# Learned estimates of DFT results (not simulated directly)

With ML-r2SCAN meta-GGA, we obtain for Ca2Rh4RuB4 (space group Fmmm, no. 69) a ρλ of 19.2 ×10⁻¹⁶ Ω m².
With ML-r2SCAN meta-GGA, we obtain for La6IrIn2 (space group P-62m, no. 189) a ρλ of 27.1 ×10⁻¹⁶ Ω m².
With ML-r2SCAN meta-GGA, we obtain for Ca22Mg4Zn2Au3 (space group P-62m, no. 189) a ρλ of 27.9 ×10⁻¹⁶ Ω m².
Calculations on Y3ScPd2 (space group P4/mmm, no. 123) with ML-r2SCAN meta-GGA yield a ρλ of 16.2 ×10⁻¹⁶ Ω m².
Calculations on Ba3Pt4Ge4 (space group P21/m, no. 11) with ML-r2SCAN meta-GGA yield a ρλ of 24.1 ×10⁻¹⁶ Ω m².
Calculations on Mn2ZnN (space group C2/m, no. 12) with ML-r2SCAN meta-GGA yield a ρλ of 23.7 ×10⁻¹⁶ Ω m².
With ML-r2SCAN meta-GGA, we obtain for Ni7RuGe2 (space group I4/mmm, no. 139) a ρλ of 13.5 ×10⁻¹⁶ Ω m².
With ML-r2SCAN meta-GGA, we obtain for Mg4Ni3Sn8 (space group P-4m2, no. 115) a ρλ of 14.2 ×10⁻¹⁶ Ω m².
Calculations on SmFe2Ga8 (space group Pbam, no. 55) with ML-r2SCAN meta-GGA yield a ρλ of 45.6 ×10⁻¹⁶ Ω m².
Calculations on Fe8Si9Ni5Ir10 (space group P3m1, no. 156) with ML-r2SCAN meta-GGA yield a ρλ of 21.1 ×10⁻¹⁶ Ω m².
Calculations on Ba2Mg4InAs3 (space group P-4m2, no. 115) with ML-r2SCAN meta-GGA yield a ρλ of 40.5 ×10⁻¹⁶ Ω m².
Calculations on ordered Mg1.5Zn0.5Ag (space group Pm, no. 6) with ML-r2SCAN meta-GGA yield a ρλ of 11.5 ×10⁻¹⁶ Ω m².